Neural-network predictions for known or invented materials

[ML-G0W0 with spin-orbit coupling] olivine-type Mg2SnSe4: estimated band gap = 2.75 eV
[ML-r2SCAN+rVV10 with HSE06 band edges] niobium disulfide/single-layer molybdenum diselenide junction (remark: this method failed a lab check): electron barrier = 1.76 eV
[ML-RPBE] Ni2RuRh in I-4m2, #119, (001) facet: adsorption energy of CO by RPBE = -1.57 eV
[ML-DFT-r2SCAN] Ag3Zn6Al in P21/m, #11, (201) facet: adsorption energy of H by r2SCAN = 0.10 eV
[ML-HSE06 + spin-orbit coupling] Si0.09375Ge0.90625/Si0.40625Ge0.53125Sn0.0625 on a (001) Si0.34375Ge0.65625 substrate (remark: this method failed a lab check): hole barrier from the first layer into the second = 0.18 eV
[ML-r2SCAN+rVV10] amorphous W64Sn20Zr16 oxide (remark: a learned potential made the glass): density = 5.64 g/cm³
[ML-r2SCAN+rVV10] PdPt2Bi4 in C2/m, #12: bulk modulus = 95 GPa
[ML-r2SCAN+rVV10 with HSE06 band edges] CdAlSbTe in R3m, #160, N substituting for Te (N(Te)), at the allowed chemical potentials that minimize its formation energy (remark: further charges may be stable): formation energy with Fermi level in mid gap = 3.20 eV